Sn13O24 (P42/m) was studied in ML-GW (G0W0@r²SCAN), where its predicted band gap equals 1.7 eV.

ErPRh (P-6m2) was studied in ML-hybrid DFT (HSE06) (remark: 4f levels left out), where its predicted band gap equals 0.0 eV.

Within ML-DD-RSH-CAM with spin-orbit coupling, ordered ZnGa0.75Al1.25O4 (R32) is found to have a predicted band gap of 6.9 eV.

Within ML-hybrid DFT (HSE06), LaAlS3 (R-3) is found to have a predicted band gap of 2.9 eV.

O4PtZn2 (Cm) was studied in ML-hybrid DFT (HSE06), where its predicted band gap equals 2.7 eV.

Within ML-hybrid DFT (HSE06), double perovskite Ca2INaO6 is found to have a predicted band gap of 5.0 eV.

HfMoNa2O6 (Cm) was studied in ML-hybrid DFT (HSE06), where its predicted band gap equals 3.7 eV.

As3Ba8O4Rb2SbTl2 (P1) was studied in ML-hybrid DFT (HSE06), where its predicted band gap equals 0.9 eV.